Estimated by a model fitted to DFT

* α-Al2O3 [#167], complex formed by a Li-on-Al substitution and a Li-on-Al substitution: ML-estimated HSE06 hybrid DFT (remark: shallow levels aren't counted) (3-/2-) level relative to the valence band maximum 2.25 eV
* baddeleyite-type HfO2, complex formed by a Ta-on-Hf substitution and a Cd-on-Hf substitution: ML-predicted HSE06 hybrid DFT (remark: shallow levels aren't counted) (3-/2-) level's depth below the conduction band minimum 0.09 eV
* wurtzite GaN [#186], complex formed by a Cl interstitial defect and a Sr-on-Ga substitution: ML-HSE06 hybrid DFT (remark: shallow levels aren't counted) (-/0) level relative to the valence band maximum 2.8 eV
* 4H-SiC, complex formed by a N-on-C substitution and a Fe-on-Si substitution: ML-predicted HSE06 hybrid DFT (remark: shallow levels aren't counted) (-/0) level relative to the valence band maximum 2.34 eV
* monoclinic ZrO2 [P21/c], C on O's site next to W on Zr's site: ML-predicted HSE06 hybrid DFT (remark: shallow levels aren't counted) (6+/8+) level's depth below the conduction band minimum 3.44 eV
* diamond cubic Si [#227], complex formed by a C interstitial defect and substitutional Pd: surrogate HSE06 hybrid DFT (remark: shallow levels aren't counted) (0/+) level relative to the valence band maximum 0.18 eV
* bixbyite In2O3, complex formed by a Be-on-In substitution and an Ag-on-In substitution: ML-estimated HSE06 hybrid DFT binding energy E_b (positive means attraction) for Ag_{In}^{2-} + Be_{In}^{-} ⇌ (Ag_{In}–Be_{In})^{3-} -0.51 eV
* ZnGaInO4 [#10], complex formed by a Mn interstitial defect and a Sc-on-In substitution, atomically ordered alloy: ML-predicted HSE06 hybrid DFT (remark: shallow levels aren't counted) (3+/4+) level relative to the valence band maximum 0.43 eV
* α-quartz SiO2 [#154], complex formed by a Li interstitial defect and an O vacancy: estimated HSE06 hybrid DFT binding energy E_b (positive means attraction) for V_{O}^{2+} + Li_{i}^{+} ⇌ (V_{O}–Li_{i})^{3+} -1.63 eV
* ZB InP, complex formed by a vanadium interstitial defect and a Si-on-In substitution: ML-estimated HSE06 hybrid DFT binding energy E_b (positive means attraction) for Si_{In}^{+} + vanadium_{i}^{2+} ⇌ (Si_{In}–vanadium_{i})^{3+} -0.43 eV
* w-AlN, complex formed by a Si-on-N substitution and a C-on-Al substitution: estimated HSE06 hybrid DFT binding energy E_b (positive means attraction) for C_{Al}^{-} + Si_{N}^{-} ⇌ (C_{Al}–Si_{N})^{2-} 2.47 eV